Co in Ru at 850 K
functional: ML-r2SCAN
grain-boundary segregation free energy ΔG_seg: -0.33 eV

Cu with Tl in solid solution (900 K)
functional: ML-r2SCAN
grain-boundary segregation free energy ΔG_seg: -0.72 eV

As in Al at 800 K
functional: ML-r2SCAN
grain-boundary segregation free energy ΔG_seg: -0.46 eV

Ag with O in solid solution (450 K)
functional: ML-r2SCAN
grain-boundary segregation free energy ΔG_seg: -0.40 eV

Ir with Hg in solid solution (550 K)
functional: ML-r2SCAN
grain-boundary segregation free energy ΔG_seg: -1.00 eV

Cu with Ga in solid solution (750 K)
functional: ML-r2SCAN
grain-boundary segregation free energy ΔG_seg: -0.22 eV

Al with Cl in solid solution (550 K)
functional: ML-r2SCAN
grain-boundary segregation free energy ΔG_seg: -1.41 eV

Cu with Bi in solid solution (500 K)
functional: ML-r2SCAN
grain-boundary segregation free energy ΔG_seg: -1.04 eV